Properties predicted by machine learning for possibly hypothetical materials

Calculations on ThOsSn3 (space group I4mm, No. 107) with ML-DFT-r2SCAN yield a ħω of the lowest plasmon of 15 eV. With ML-DFT-r2SCAN, we obtain for Sc2Ga (space group I4/mmm, No. 139) a ħω of the lowest plasmon of 14 eV. Calculations on La2TaNbSi7 (space group Amm2, No. 38) with ML-DFT-r2SCAN yield a ħω of the lowest plasmon of 16 eV. Calculations on TmAu4As2 (space group P42/mnm) with ML-DFT-r2SCAN yield a ħω of the lowest plasmon of 13 eV. With ML-DFT-r2SCAN, we obtain for Zr2In5Zn (space group Cm, No. 8) a ħω of the lowest plasmon of 13 eV. With ML-DFT-r2SCAN, we obtain for Tm2Nb3Si2 (space group C2/m, No. 12) a ħω of the lowest plasmon of 18 eV. Calculations on Nb2RhCo9 (space group P4/mmm, No. 123) with ML-DFT-r2SCAN yield a ħω of the lowest plasmon of 13 eV. Calculations on ZnAc4N3 (space group P63/mmc) with ML-DFT-r2SCAN yield a ħω of the lowest plasmon of 10 eV. Calculations on Sc2AlFe15ReSn3 (space group Fm-3m, No. 225) with ML-DFT-r2SCAN yield a ħω of the lowest plasmon of 17 eV. Calculations on Ca2Mg2Zr2Ni3As6 (space group P-4m2) with ML-DFT-r2SCAN yield a ħω of the lowest plasmon of 17 eV. Calculations on Cr2SiOSe4 (space group P-1, No. 2) with ML-DFT-r2SCAN yield a ħω of the lowest plasmon of 17 eV. Calculations on LaAu9Ga3 (space group Fm-3m) with ML-DFT-r2SCAN yield a ħω of the lowest plasmon of 11 eV. With ML-DFT-r2SCAN, we obtain for LaCuNiGe2 (space group P4322) a ħω of the lowest plasmon of 15 eV. Calculations on Ca2In3Cu3Pd2 (space group P-3m1, No. 164) with ML-r2SCAN+rVV10 yield a ħω of the lowest plasmon of 12 eV. With ML-DFT-r2SCAN, we obtain for Y2NiGa3 (space group Pmm2) a ħω of the lowest plasmon of 14 eV. Calculations on TaNa5 (space group P4/mmm, No. 123) with ML-DFT-r2SCAN yield a ħω of the lowest plasmon of 6 eV. With ML-DFT-r2SCAN, we obtain for Mg8NiRh2 (space group C2/m, No. 12) a ħω of the lowest plasmon of 13 eV. With ML-DFT-r2SCAN, we obtain for Rh5CoSb4 (space group P4/mmm) a ħω of the lowest plasmon of 19 eV. Calculations on PtSb2 (space group I4/mcm, No. 140) with ML-DFT-r2SCAN yield a ħω of the lowest plasmon of 17 eV. With ML-DFT-r2SCAN, we obtain for TaVGe2 (space group Pnnm, No. 58) a ħω of the lowest plasmon of 20 eV. Calculations on BaMg5Cu2 (space group Immm, No. 71) with ML-DFT-r2SCAN yield a ħω of the lowest plasmon of 10 eV. With ML-DFT-r2SCAN, we obtain for Zr4GeGaC2 (space group P-6m2, No. 187) a ħω of the lowest plasmon of 17 eV. Calculations on Ga5Ru4Au (space group P4/mmm, No. 123) with ML-DFT-r2SCAN yield a ħω of the lowest plasmon of 20 eV. Calculations on Zr6TiIn (space group P4/mmm, No. 123) with ML-DFT-r2SCAN yield a ħω of the lowest plasmon of 16 eV. With ML-DFT-r2SCAN, we obtain for Ca3YZr2As6 (space group C2/m, No. 12) a ħω of the lowest plasmon of 16 eV. Calculations on Rh4Pt4Sn (space group I4/mmm, No. 139) with ML-DFT-r2SCAN yield a ħω of the lowest plasmon of 23 eV. With ML-r2SCAN+rVV10, we obtain for La3CuNO2 (space group P-1, No. 2) a ħω of the lowest plasmon of 10 eV. With ML-DFT-r2SCAN, we obtain for Nb8Mg (space group Fmmm) a ħω of the lowest plasmon of 16 eV. Calculations on Ni2Al (space group P2/m, No. 10) with ML-DFT-r2SCAN yield a ħω of the lowest plasmon of 18 eV. With ML-DFT-r2SCAN, we obtain for Sr3Sc3MnZn2Au7 (space group C2/m, No. 12) a ħω of the lowest plasmon of 11 eV. Calculations on BaIn3Al2 (space group C2/m, No. 12) with ML-DFT-r2SCAN yield a ħω of the lowest plasmon of 11 eV. With ML-DFT-r2SCAN, we obtain for BaSi2Pb2 (space group P4/nmm, No. 129) a ħω of the lowest plasmon of 12 eV.